| Formula | Symmetry | Case | Method | Remark | Result |
|---|---|---|---|---|---|
| amorphous Si76Li18Al6 oxide | - | - | ML-DFT (r2SCAN) | a learned potential made the glass | dielectric constant κ (static) 4.76 |
| La2TeO6 | P21/c | interstitial O | ML-r²SCAN with HSE06 band edges | further charges may be stable | acceptor ionization energy (0/−) 2.76 eV |
| monoclinic Mg4Sc7Cr2Cu3S19 | No. 11 | - | ML-HSE06+D3 | - | estimated E_gap 1.28 eV |
| BaSrCrRuO6 | P21 | at 300 K | ML-DFT (r2SCAN) | - | lattice thermal conductivity without isotope scattering 4.0 W m-1 K-1 |
| monoclinic Sr2La2Ge2O9 | No. 14 | migration of the Ge interstitial, ion charge: 1, path: the easiest | ML-HSE06 on a learned potential's paths | - | diffusion barrier 0.73 eV |
| Sc7Zn8GaO20 | Pcca | temperature: 300 | ML-DFT (r2SCAN) | - | direction-averaged phonon thermal conductivity of the isotopically pure crystal at room temperature from the Boltzmann transport equation with r2SCAN 7.0 W m-1 K-1 |
| rhombohedral intermetallic Ba3CaPt8 | No. 160 | - | ML-DFT (r2SCAN) | - | ħω_p 3.73 eV |
| monoclinic Ni2PtSi4 (nickel platinum silicide) | No. 12 | - | ML-DFT (r2SCAN) | - | ħω_p 5.30 eV |
| tetragonal intermetallic MgCu4ZnAl2 | No. 123 | - | ML-DFT (r2SCAN) | - | estimated E_gap 0.00 eV |
| monoclinic Ta2GaNi4Si (tantalum gallium nickel silicide) | No. 12 | (001) face | ML-DFT (r2SCAN) | - | E_vac − EF 4.70 eV |
| triclinic CdTh(PO4)2 | No. 2 | (Cd_Th + Th_Cd) defect complex, charge: 0 | ML-DFT (r2SCAN) | - | energy cost of swapping two nearby atoms 1.43 eV |
| monolayer WS2 on Mg(0001) | - | - | ML-r²SCAN+rVV10 with HSE06 band edges | this method failed a lab check | n-type Schottky barrier height 0.45 eV |